Machine-learning estimates, not calculations

- α-Al2O3, Li_Al-V_O pair: ML-estimated HSE06 (remark: shallow levels aren't counted) transition level below conduction band (+2/+1) 7.54 eV
- baddeleyite (ZrO2), nearest-neighbour pair of O at an interstitial site and Y substituting for Zr: surrogate HSE06 (remark: shallow levels aren't counted) thermodynamic -1/-3 level above the valence band 2.65 eV
- 4H-SiC, P on the C sublattice adjacent to a single K interstitial: ML-HSE06 energy lowering upon pairing, P_C(+1) + K_i(+1) + 2 e⁻ → P_C–K_i(0) -0.02 eV
- cubic GaAs, F on As's site next to Ge on Ga's site: estimated HSE06 (remark: shallow levels aren't counted) +3/+1 transition level relative to the CBM (downward) 1.22 eV
- bixbyite In2O3, La_In substitutional defect directly beside substitutional C on the O site: ML-predicted HSE06 (remark: shallow levels aren't counted) E(+6/+4) − E_VBM 1.45 eV
- monoclinic HfO2, nearest-neighbor pair of interstitial Fe and In replacing a Hf atom: estimated HSE06 (remark: shallow levels aren't counted) location of ε(0/-1) above the valence band edge 3.91 eV
- zinc-blende AlAs, complex of substitutional zinc on the aluminum sublattice and a zinc atom occupying an aluminum site: estimated HSE06 binding energy (positive if they attract) (Fermi level at the valence band's top) -0.09 eV
- α-quartz SiO2 (space group P3221), nearest-neighbour configuration of a single Fe atom replacing Si and the B-on-Si substitution: ML-estimated HSE06 complex binding energy for total charge +1 0.73 eV
- YOF (space group R-3m), diffusing N interstitials, q = -1, rhombohedral: estimated r2SCAN activation energy for migration 1.39 eV
- cubic Y2O3 (space group Ia-3), complex of substitutional Cd on the Y sublattice and a Fe atom occupying an Y site: ML-HSE06 energy gain upon Cd_Y(0) + Fe_Y(+1) → Cd_Y–Fe_Y(+1) 0.61 eV
- wurtzite AlN (space group P63mc), B replacing an Al atom next to interstitial Mn: estimated HSE06 (remark: shallow levels aren't counted) +1/0 thermodynamic level (from VBM) 3.58 eV
- rhombohedral LaAlO3, S interstitial in charge state +2: estimated r2SCAN migration barrier 1.64 eV
- wurtzite GaN, 1NN complex of Sn on the Ga sublattice with one Be atom in an interstitial position: ML-HSE06 energy lowering upon pairing, Sn_Ga(+1) + Be_i(+2) → Sn_Ga–Be_i(+3) -1.06 eV
- rutile TiO2, Ge_Ti-V_O complex: ML-predicted HSE06 (remark: shallow levels aren't counted) +2/+1 level relative to the VBM 3.09 eV
- ZrSiO4 (space group I41/amd), nearest-neighbor pair of a vacant zirconium site and a vacancy on the zirconium site: ML-estimated HSE06 (remark: shallow levels aren't counted) E(-4/-6) − E_VBM 2.82 eV
- Hf0.5Zr0.5O2 in hafnia's polar orthorhombic form, with Hf and Zr in alternate (001) planes, Zn_Zr substitutional defect and one Sc atom in place of a host Hf atom on neighbouring sites: ML-estimated HSE06 fixed-charge binding energy for Sc_Hf(-1) + Zn_Zr(0) → Sc_Hf–Zn_Zr(-1) 0.52 eV
- sphalerite ZnTe, V_Te-V_Zn pair: surrogate HSE06 binding energy for all-neutral constituents 3.09 eV
- diamond, beryllium replacing a carbon atom next to an extra, interstitial beryllium atom: ML-estimated HSE06 (remark: shallow levels aren't counted) distance of the 0/-1 level below the conduction band 3.05 eV
- α-SnO, C_O-Hf_Sn complex: surrogate HSE06 (remark: shallow levels aren't counted) ε(+4/0) referenced to the valence band edge 0.23 eV
- zinc-blende GaP (space group F-43m), Re on Ga's site next to Si on Ga's site: ML-HSE06 (remark: shallow levels aren't counted) (+1/0) level measured from the valence band maximum 1.54 eV
- Pt (space group Fm-3m), vacancy-mediated O diffusion, fcc, on Pt's site, paired with a vacancy of Pt: ML-predicted r2SCAN migration energy 0.66 eV
- MgO (space group Fm-3m), migration of interstitial Fe, rock-salt, charge +1: estimated HSE06 long-range migration barrier 0.22 eV
- zinc-blende ZnSe (space group F-43m), K on Zn's site next to interstitial O: ML-predicted HSE06 complex binding energy, K_Zn(-1) + O_i(0) → K_Zn–O_i(-1) 0.3 eV
- zinc-blende InP (space group F-43m, No. 216), interstitial cobalt complexed with interstitial vanadium: surrogate HSE06 hybrid DFT E_bind for n-type limit, EF = Ec (positive = bound) 0.55 eV